Values estimated by a neural network.

ML-r2SCAN meta-GGA gives tetragonal LaNiRhSbHg (P4/nmm) a spin polarisation of current of 17 %.

ML-r2SCAN meta-GGA gives InCo2RuB (Amm2) a spin polarisation of current of 29 %.